Output of a DFT surrogate for known or invented materials (not simulated directly):

[ML-r2SCAN with HSE06 band edges] KSeH (R3m), germanium on the selenium site (Ge_{Se}), under the most favorable growth conditions for the defect (remark: further charges may be stable): energy of defect formation with the Fermi level at the gap centre = 2.7 eV